# Output of a DFT surrogate

| crystal | symmetry | functional | result |
|---|---|---|---|
| Rh3Pd3Hf2 | Fm-3m, No. 225 | ML-DFT (r2SCAN) | mean linear CTE at 300 K 9.1 10⁻⁶/K |
| Ti3Sc10N6O5 | R-3m, No. 166 | ML-DFT (r2SCAN) | mean linear CTE at 300 K 7.9 10⁻⁶/K |
| H6C4S3N3O3 | C2/c | ML-r²SCAN, quasi-harmonic to first order | r2SCAN-calculated average linear thermal expansivity at T = 300 K 21.1 10⁻⁶/K |
| OsGa5LaSr8 | I4/mmm, No. 139 | ML-r²SCAN, quasi-harmonic to first order | r2SCAN-calculated average linear thermal expansivity at T = 300 K 17.4 10⁻⁶/K |